KSr2UO5 (Immm) by ML-r2SCAN+U shifted to the HSE06 gap -> birefringence at 589 nm 0.078